Q: What does ML-r2SCAN with HSE06 band edges give for an ErPt$_{2}$ contact on 3C-SiC(110) (remark: this method failed a lab check; 4f levels left out)?
A: The barrier height Φ$_{Bn}$ is 0.7 eV.

Task: estimate the ML-r2SCAN with HSE06 band edges result for a Co contact on AlN(0001) (remark: this method failed a lab check).
Answer: barrier height Φ$_{Bn}$ 3.0 eV

Task: estimate the ML-r2SCAN with HSE06 band edges result for an IrO$_{2}$ contact on AlGaN$_{2}$(0001) (remark: this method failed a lab check).
Answer: barrier height Φ$_{Bn}$ 2.0 eV

Q: What does ML-r2SCAN with HSE06 band edges give for ScGa3 on β-Ga2O3(001) (remark: this method failed a lab check)?
A: The barrier height Φ$_{Bn}$ is 0.0 eV.

Q: What does ML-r2SCAN with HSE06 band edges give for Er5Si3 on N-terminated diamond(111) (remark: this method failed a lab check; 4f levels left out)?
A: The barrier height Φ$_{Bn}$ is 1.3 eV.

Task: estimate the ML-r2SCAN with HSE06 band edges result for a Lu$_{5}$Si$_{3}$ contact on O-terminated diamond(111) (remark: this method failed a lab check).
Answer: barrier height Φ$_{Bn}$ 3.7 eV

Task: estimate the ML-r2SCAN with HSE06 band edges result for a ScZn contact on GaSb(110) (remark: this method failed a lab check).
Answer: barrier height Φ$_{Bn}$ 0.2 eV

Q: What does ML-r2SCAN with HSE06 band edges give for a CuS contact on Ge(111) (remark: this method failed a lab check)?
A: The barrier height Φ$_{Bn}$ is 0.5 eV.